Estimated by a model fitted to DFT

Within ML-HSE06, the Sc_Hf-Te_O complex in monoclinic HfO2 [P21/c] is found to have a defect-pair binding energy for Sc_Hf(-1) + Te_O(0) → Sc_Hf–Te_O(-1) of 0.49 eV.